- Nb$_{3}$Ir/Ge (001) contact: ML-r2SCAN with HSE06 band edges (remark: this method failed a lab check) electron Schottky barrier 0.51 eV
- RhCdTlCl$_{6}$ [P2/m]: ML-r2SCAN and r2SCAN+rVV10 ε(0) 7.7
- Rh2Al [Pnma], (001) surface: ML-r2SCAN+rVV10 vacuum work function 4.70 eV
- Tl (10$\bar{1}$0)–single-layer BiOI interface: ML-r2SCAN+rVV10 with HSE06 band edges (remark: this method failed a lab check) electron Schottky barrier -0.54 eV
- F-43m LiAlGe(110) on P42/mnm SnO2(110), fit 2: ML-r2SCAN+rVV10 with HSE06 band edges VBM of LiAlGe relative to SnO$_{2}$ 3.58 eV
- MgZn3S4 [P-43m], Cr on Mg's site: ML-r2SCAN with HSE06 band edges (remark: further charges may be stable) (-1/0) level relative to the valence band maximum 2.98 eV
- PdHf$_{8}$Zr$_{3}$ [R3m]: ML-r2SCAN estimated band-gap energy 0.00 eV
- a-Y$_{0.79}$Nb$_{0.21}$O$_{1.71}$: ML-r2SCAN with HSE06's shift (remark: a learned potential made the glass; this method failed a lab check) estimated optical band gap (Tauc) 4.58 eV
- TiGa$_{4}$O$_{8}$ [F$\bar{4}$3m], (110) surface plane: ML-r2SCAN IP 7.27 eV
- Mg$_{2}$Ge$_{2}$As$_{3}$N [C2], arsenic vacancy: ML-r2SCAN with HSE06 band edges (remark: further charges may be stable) (-1/0) level relative to the valence band maximum 0.69 eV
- Nb [Im-3m], dilute Sb solute: ML-r2SCAN heat of solution with respect to the pure elemental solute -1.06 eV
- PbNiVScO$_{7}$ [Ama2], at 300 kelvin: ML-r2SCAN+U isotopically pure lattice thermal conductivity 3.7 W m⁻¹ K⁻¹
- CaGeRh$_{2}$WS$_{3}$O$_{18}$ [P4/mmm]: ML-r2SCAN0 heat of formation -1.59 eV/atom
- VNb$_{2}$Zr$_{12}$Mg$_{6}$ [R$\bar{3}$m], (01$\bar{1}$5) surface plane: ML-r2SCAN vacuum work function 3.63 eV
- Au$_{2}$PdSr [R$\bar{3}$m]: ML-r2SCAN+rVV10 heat of formation -0.61 eV/atom
- Zr$_{5}$O$_{2}$S$_{8}$ [C2/m]: ML-HSE06 with spin-orbit coupling where it matters, over all directions effective mass of electrons 0.78 mₑ